Properties predicted by machine learning (not simulated directly).

Q: What does ML-DFT (r2SCAN) give for Nb2VPd5B2 (P4/mbm)?
A: The CIE 1976 lightness is 80.

Q: What does ML-DFT (r2SCAN) give for N5Ga2 (C2/c)?
A: The CIE 1976 lightness is 51.

Q: What does ML-DFT (r2SCAN) give for Pr2Pd2Ag (Immm)?
A: The CIE 1976 lightness is 74.

Task: estimate the ML-DFT (r2SCAN) result for Rh5Nb4Ge (P4/mmm).
Answer: CIE 1976 lightness 82

Q: What does ML-DFT (r2SCAN) give for Sr3Al4Ga4 (I-43m)?
A: The CIE 1976 lightness is 83.

Task: estimate the ML-DFT (r2SCAN) result for Sc2Ni4Ga3 (Cmce).
Answer: CIE 1976 lightness 78

Q: What does ML-DFT (r2SCAN) give for Sc6Pd5Rh (Cmmm)?
A: The CIE 1976 lightness is 71.

Q: What does ML-DFT (r2SCAN) give for RaNi2Bi2 (C2/m)?
A: The CIE 1976 lightness is 69.

Task: estimate the ML-DFT (r2SCAN) result for BaIrGa (P-6m2).
Answer: CIE 1976 lightness 77

Q: What does ML-DFT (r2SCAN) give for Ca4Zn4Si8TcNi3 (Cmcm)?
A: The CIE 1976 lightness is 76.

Q: What does ML-DFT (r2SCAN) give for Zn4CuAg2Pt (Imm2)?
A: The CIE 1976 lightness is 88.

Task: estimate the ML-DFT (r2SCAN) result for Pd2AuSn2 (Immm).
Answer: CIE 1976 lightness 84

Q: What does ML-DFT (r2SCAN) give for HoCo2Si2 (I4/mmm)?
A: The CIE 1976 lightness is 72.

Task: estimate the ML-DFT (r2SCAN) result for La2Cu3Si (Pmm2).
Answer: CIE 1976 lightness 77

Task: estimate the ML-DFT (r2SCAN) result for Rh4Ir2Pd (R-3m).
Answer: CIE 1976 lightness 91

Task: estimate the ML-DFT (r2SCAN) result for Fe4Ga5 (I4/mmm).
Answer: CIE 1976 lightness 77

Task: estimate the ML-DFT (r2SCAN) result for Mo2Ru3Si (P63/mmc).
Answer: CIE 1976 lightness 83

Task: estimate the ML-DFT (r2SCAN) result for Hf5Mo3 (P4/mmm).
Answer: CIE 1976 lightness 74

Task: estimate the ML-DFT (r2SCAN) result for CaCuZn3 (Cmcm).
Answer: CIE 1976 lightness 91

Task: estimate the ML-DFT (r2SCAN) result for CaFe2B2C (P4/mmm).
Answer: CIE 1976 lightness 76

Q: What does ML-DFT (r2SCAN) give for Y2CuSn6 (Cmmm)?
A: The CIE 1976 lightness is 83.

Task: estimate the ML-DFT (r2SCAN) result for CePaN2S (I4mm).
Answer: CIE 1976 lightness 59

Q: What does ML-r2SCAN+rVV10 give for La6BiP2Se3 (C2/m)?
A: The CIE 1976 lightness is 58.

Task: estimate the ML-DFT (r2SCAN) result for CaZn2AuSi (P63mc).
Answer: CIE 1976 lightness 75